# Machine-learning estimates for materials that may not exist (not first-principles results)

monoclinic rhodium diphosphide (space group P2_1/c), sulfur substituting for phosphorus (S_{P}); ML-HSE06 hybrid DFT (remark: further charges may be stable); acceptor level (0/-1) above Ev 0.9 eV
orthorhombic SrGeO2(OH)2 (space group Fdd2), nitrogen substituting for oxygen (N_{O}); ML-DD-RSH-CAM (remark: further charges may be stable); acceptor level (0/-1) above Ev 4.6 eV
triclinic Bi6Si3TeO18 (space group P1), nitrogen substituting for oxygen (N_{O}); ML-r2SCAN with HSE06 band edges (remark: further charges may be stable); acceptor level (0/-1) above Ev 1.6 eV
HfO2 (space group Pca21), Si on Hf's site; ML-r2SCAN with HSE06 band edges (remark: further charges may be stable); acceptor level (0/-1) above Ev 4.9 eV
tetragonal SrCoSi3N5 (space group I-4), phosphorus substituting for silicon (P_{Si}); ML-r2SCAN+rVV10 with HSE06 band edges (remark: further charges may be stable); acceptor level (0/-1) above Ev 2.6 eV
Sr3O(CO4) (space group I4/mcm), Pd on C's site; ML-r2SCAN with HSE06 band edges (remark: further charges may be stable); acceptor level (0/-1) above Ev 2.3 eV
RuSi (space group P213), Al on Si's site; ML-HSE06 hybrid DFT (remark: further charges may be stable); acceptor level (0/-1) above Ev 0.0 eV
olivine-type Mg2GeS4, silicon substituting for germanium (Si_{Ge}); ML-r2SCAN with HSE06 band edges (remark: further charges may be stable); acceptor level (0/-1) above Ev 3.4 eV
tetragonal ordered CdSn0.5Si0.5P2 (space group I-4), antimony substituting for tin (Sb_{Sn}); ML-DD-RSH-CAM (remark: further charges may be stable); acceptor level (0/-1) above Ev 1.9 eV
Cu2ZnSnS4 (space group I-4), N on S's site; ML-DD-RSH-CAM (remark: further charges may be stable); acceptor level (0/-1) above Ev 1.2 eV
orthorhombic Li2HgCl2F2 (space group Imma), selenium substituting for chlorine (Se_{Cl}); ML-r2SCAN+rVV10 with HSE06 band edges (remark: further charges may be stable); acceptor level (0/-1) above Ev 2.2 eV
FeAs3 (space group P-1), As vacancy; ML-DD-RSH-CAM (remark: further charges may be stable); acceptor level (0/-1) above Ev 0.7 eV